# Learned estimates of DFT results for real and hypothetical materials (not first-principles results)

compound	symmetry	theory	effective mass of electrons [m₀]
InGaUCl6	P-31c	ML-r2SCAN+U+rVV10	27
rhombohedral Li8Se6U	R-3, No. 148	ML-r2SCAN+rVV10	14